Estimated by a model fitted to DFT

HfO2, Mn_Hf bound to a nearest-neighbour Hf vacancy carrying total charge -1, polar orthorhombic by surrogate HSE06 -> hopping barrier for long-range diffusion 2.89 eV